Estimated by a model fitted to DFT

crystal & system & theory & migration enthalpy [eV] \\
\hline
SiC & Sn on interstitial sites in the +4 charge state, 4H & ML-estimated r2SCAN & 3.48 \\